Surrogate-model predictions

At the ML-estimated r2SCAN+rVV10 level, the interface between gold (111) and ruthenium diboride (110) (remark: this method has passed no lab check, and failed one on pairs that react) shows a work of separation of 2.53 J/m².

According to ML-estimated r2SCAN+rVV10, tantalum disulfide (0001)/aluminum (110) has a work of separation of 1.56 J/m².

According to ML-estimated r2SCAN+rVV10, Y<sub>4</sub>C<sub>5</sub> (110)/titanium disilicide (001) (Cmcm) has a work of separation of 2.35 J/m².

According to ML-estimated r2SCAN+rVV10, Nb<sub>3</sub>S<sub>4</sub> (10-10)/TmIn<sub>3</sub> (110) has a work of separation of 1.82 J/m².

According to ML-estimated r2SCAN+rVV10, Pm-3m TmTl(110) on Pm-3m TiTc(110) has a work of separation of 2.99 J/m².

According to ML-estimated r2SCAN+rVV10, ThGe (100)/cuprous oxide (110) (remark: this method failed a lab check: work of separation) has a work of separation of 2.38 J/m².

At the ML-estimated r2SCAN+rVV10 level, argon (111)/tetragonal hafnium oxide (001) shows a work of separation of 0.2 J/m².

According to ML-estimated r2SCAN+rVV10, Ti<sub>5</sub>Se<sub>4</sub> (110)/molybdenum digermanide (100) has a work of separation of 1.21 J/m².